Surrogate-model predictions

* monoclinic HfO2, N on the O sublattice paired with Te occupying one O site at nearest-neighbour distance: ML-HSE06 binding energy (positive if they attract) (N_O(-1) + Te_O(+2) → N_O–Te_O(+1)) 1.93 eV